These calculated values have been blurred a little, so none is exact

crystal & system & functional & remark & result \\
\hline
monoclinic HfO₂ & W–vacancy complex (W_Hf–V_O) & approximate HSE & some electrons of W_Hf–v_O(-3) may be the host's own & pairing energy (> 0 is attractive) for W_Hf[-1] + V_O[-2] → (W_Hf-V_O)[-3] 2.47 eV \\
bixbyite Sc₂O₃ & migration of the Ga_Sc–V_Sc pair, q = -3 & approximate r²SCAN & - & 3D migration barrier 1.53 eV \\